Estimates, from a fitted model

For each compound: ML-estimated Debye temperature [kelvins]; ML-estimated volume per atom V₀ [Å³]; ML-estimated formation enthalpy [eV/atom]; ML-estimated melting point [K]
P$\bar{6}$m2 Ta$_{2}$As$_{3}$Rh$_{3}$, 286 15.53 -0.59 1619
P6$_{3}$/mmc Cs$_{6}$Rb$_{3}$AlP$_{4}$, 131 38.2 -0.51 868
Cmcm YbRe$_{2}$SiC, 290 14.94 -0.41 2193
Mn2AlC, 589 11.31 -0.20 1621
CeSbOs, 222 22.9 -0.68 1958
NdNi4Hg, 284 14.99 -0.32 1423
LaCd$_{2}$Al, 212 24.3 -0.38 1141
Ga2CuTeO6, 366 12.78 -1.6 1340
Pd$_{2}$MnSb$_{0.4}$Fe$_{0.6}$, 280 15.02 -0.35 1425
Ga$_{2}$Sb, 215 23.2 -0.08 532
NaGe$_{2}$As$_{2}$, 245 23.4 -0.25 883
BaFeGe, 192 25.6 -0.38 1221
Ca$_{3}$Mn$_{16}$N$_{5}$, 414 12.82 -0.41 1513
NdFe2Cl2, 250 19.93 -1.2 1266
Bi$_{2}$GdCu$_{2}$Se$_{2}$O$_{4}$, 232 16.84 -1.5 1270
Ba$_{2}$FeIO$_{6}$, 335 14.89 -2.0 1520